Estimates, from a fitted model

Table. ML-estimated shear modulus [GPa].
indium gallium phosphide (In0.99Ga0.01P): 33.9
Ni2Si0.75Ge0.25O4: 87
FeTi(VO4)2: 46.3
NaSrBO3 (P-6, No. 174): 35.0
NaSrF3: 30.0
BaF3Rb: 17.4
Sr3Lu2O5H2: 57
thallium germanide (Tl0.17Ge0.83): 27.0
Ta18Ti2Al5Si3Ru12: 108
zinc mercury telluride (ZnHg2Te3): 17.0
NiH4C3O7: 20.0
gold iodide (AuI3): 6.9
ScB13N2: 166
NiN2: 125
Sc3Bi2 intermetallic: 35.4
NbBr0.9158Cl0.0482: 19.8